| Crystal | Symmetry | Case | Method | Remark | Transition level ε(+1/0) measured from the VBM [eV] |
|---|---|---|---|---|---|
| Ru2Si3 | Pbcn | Sb on Si's site | ML-r2SCAN with HSE06 band edges | further charges may be stable | 1.1 |
| zinc orthostannate | Imma | N incorporated on the O sublattice (N$_{O}$) | ML-r2SCAN with HSE06 band edges | further charges may be stable | 0.6 |
| MgGe$_3$B$_{15}$ | P31m | B vacancy (V$_{B}$) | ML-r2SCAN with HSE06 band edges | further charges may be stable | 0.8 |
| LiBeP | P4/nmm | Al incorporated on the Be sublattice (Al$_{Be}$) | ML-DD-RSH-CAM | further charges may be stable | 1.9 |
| tin disulfide | P6$_3$mc | Cl incorporated on the S sublattice (Cl$_{S}$) | ML-r2SCAN+rVV10 with HSE06 band edges | further charges may be stable | 2.1 |
| CeO2 | Fm-3m | C on O's site | ML-DD-RSH-CAM | further charges may be stable | 3.0 |
| NaSrBiSe$_3$ | P2$_1$/m | Bi antisite on the Na site (Bi$_{Na}$) | ML-r2SCAN+rVV10 with HSE06 band edges | further charges may be stable | 1.8 |
| sodium orthoplumbate | P$\bar{1}$ | O vacancy (V$_{O}$) | ML-r2SCAN with HSE06 band edges | further charges may be stable | 1.7 |
| Mg$_2$PdO$_4$ | Pbam | Pd self-interstitial (Pd$_{i}$) | ML-r2SCAN with HSE06 band edges | further charges may be stable | 2.0 |
| In2O3 | R-3c | Ni on O's site | ML-HSE | further charges may be stable | 2.6 |
| LaSbO4 | P21/c | N on O's site | ML-r2SCAN with HSE06 band edges | further charges may be stable | 1.1 |
| CdZnTe$_2$ | P$\bar{4}$m2 | vanadium incorporated on the Zn sublattice | ML-r2SCAN+rVV10 with HSE06 band edges | further charges may be stable | 0.7 |